A fitted model's guesses for materials that may not exist (not calculations):

Mn3Sc2F8 (manganese scandium fluoride) in C2/m was studied in ML-r2SCAN+U+rVV10 and HSE06, where its ε(0) equals 7.1.

Within ML-r2SCAN and r2SCAN+rVV10, BiP2HSO7 in P21/c is found to have an ε(0) of 10.8.

BaMg2PtSi (barium magnesium platinum silicide) in I4mm was studied in ML-DFT-r2SCAN, where its free-carrier plasma frequency equals 4.02 eV.

Within ML-r2SCAN+rVV10 with HSE06 band edges, ML phosphorene supported on Ru (10-11) (remark: this method failed a lab check) is found to have a Schottky barrier height for electrons of 0.55 eV.

Within ML-RPBE, the (112) facet of Fe9AlGe2 (iron aluminum germanide) in P4/mmm is found to have a ΔE_H (RPBE) of -0.73 eV.

Within ML-DFT-r2SCAN, the (110) facet of Ca-Ni-Zn compound Ca8NiZn2 in C2/m is found to have an electron work function of 2.67 eV.

Ir replacing Cu in CuBeGaSe3 (copper beryllium gallium selenide) in Cm (under the most favorable growth conditions for the defect) was studied in ML-r2SCAN with HSE06 band edges (remark: further charges may be stable), where its E_form (E_F at midgap) equals 2.92 eV.

The (W_Hf + Hf_W) defect complex in Hf4Si2Sn2PtW in P1 (charge: 0) was studied in ML-DFT-r2SCAN, where its defect formation energy E_form of a closely spaced antisite pair equals 0.96 eV.

Within ML-DFT-r2SCAN, largely disordered MgSr on amorphous SiO2 (remark: a learned potential made the glass) is found to have a work of adhesion W_ad for rigid separation of 2.87 J/m².

Within ML-r2SCAN with HSE06 band edges, a Sr monovacancy in Sr2TiO4 (strontium titanium oxide) in P21/c (under the most favorable growth conditions for the defect) (remark: further charges may be stable) is found to have an E_form (E_F at midgap) of 0.62 eV.

Zn3Be on amorphous ZrO2 was studied in ML-DFT-r2SCAN (remark: a learned potential made the glass), where its work of adhesion W_ad for rigid separation equals 1.64 J/m².

Within ML-DFT-r2SCAN, YSnGe in Cmcm is found to have a room-temperature resistivity of 19.4 uOhm cm.